Compound, Symmetry, System, Theory, Remark, Transition level above valence band (0/-1) [eV]
La3Cu3As4, I-43d, Cu vacancy, ML-hybrid DFT (HSE06), further charges may be stable, 0.00